SrAgMgF6 (P42nm)
functional: ML-HSE06
estimated bandgap energy: 2.49 eV

CsGeBr3 (R3c)
functional: ML-HSE06+D3
estimated bandgap energy: 1.85 eV

C26H28CoN2O10 (P-1)
functional: ML-DD-r²SCANH with spin-orbit coupling
estimated bandgap energy: 4.47 eV

Li3MnPu2S6 (C2/m)
functional: ML-HSE06
estimated bandgap energy: 0.12 eV

Cu8Ca4Ge4NTe15 (Cm)
functional: ML-HSEsol
estimated bandgap energy: 0.00 eV

ReNBr2 (Fmm2)
functional: ML-HSE06
estimated bandgap energy: 1.35 eV

Co2NiBi9 (P63/mmc)
functional: ML-HSE06
estimated bandgap energy: 0.00 eV

Al5SnSb3Te (P1)
functional: ML-HSE06
estimated bandgap energy: 1.63 eV